These calculated values have been blurred a little, so none is exact.

At the approximate r2SCAN+rVV10 with HSE06 band edges level, the conduction band offset ΔE_c (positive if lower in the bottom layer) for a LaOBr/SiH van der Waals heterostructure is about 0.4 eV.
Note that the approximate HSE06 ΔE_m for 3D migration for interstitial arsenic (As_i) diffusion in fluorite-type calcium difluoride (Fm-3m, 3+ charge state) (remark: 3 of the search's elastic bands or relaxations gave no result, which could hide a lower path; r2SCAN's barrier changed by -0.37 eV from the smaller supercell to the larger, so it may not be converged in the cell's size; The lowest form's or the saddle's largest moves, in the smaller cell and then in HSE06, add up to over 0.8 Å, so HSE06's value is less sure) is 2.52 eV.
The approximate HSE06 data give the maximum saddle-point energy of jumps in which the solute moves for the phosphorus–vacancy pair moving on the arsenic sublattice in zinc blende aluminium arsenide (F-43m, 1- charge state) as about 2.69 eV.
For a crystalline Ti3AlN4/HfSiO4 gate stack, with 2 interfacial O atoms per nm² (remark: a learned potential made the glass), we find the approximate r2SCAN work of separation W_sep without relaxation to be about 3.16 J/m^2.
According to approximate r2SCAN+rVV10 with HSE06 band edges, the conduction band offset ΔE_c (positive if lower in the substrate) for P-62m CaP (10-10) on a Pnma CsPbBr3 (010) substrate equals about -0.6 eV.
Entry for a hafnium atom occupying an indium lattice site next to a nitrogen atom occupying an oxygen lattice site (HfIn–NO) in bixbyite diindium trioxide: approximate r2SCAN ε(+/0) − E_v = 1.46 eV.
We consider a nitrogen atom occupying a sulfur lattice site next to a vacant sulfur site (NS–VS) in 2H-moly disulfide, for which the approximate r2SCAN complex binding energy (energy released on pairing) for (N_S–Va_S)^{-} formed from N_S^{-} + Va_S^{0} is 0.1 eV.
The value we adopt for the approximate r2SCAN dopant energy difference (Si0.5Ge0.5 interior minus Ge interior) of substitutional P on Ge or Si sites at the Si0.5Ge0.5/Ge(001) interface (sheet concentration of 1.55×10¹⁴ atoms/cm²) (remark: the alloy is an ordered stand-in) is -0.20 eV.
The approximate r2SCAN result for the mean segregation energy ΔE_seg per point defect of a (10-11) grain boundary in Ru with C in hole 1 and C in hole 3 is about -0.82 eV.
For substitutional As on Si site 3 (1 Y and 4 Si neighbors) in layer 1 of the a-Y0.33Si0.67/Si interface (sample 3), we find the approximate HSE06 + SOC change in n-type Schottky barrier height to be -0.2 eV.
The short answer is that the approximate r2SCAN activation energy for diffusion for Pd migration by the vacancy mechanism in Rh (Fm-3m, fcc, on Rh's site, paired with a vacancy of Rh) is about 3.4 eV.
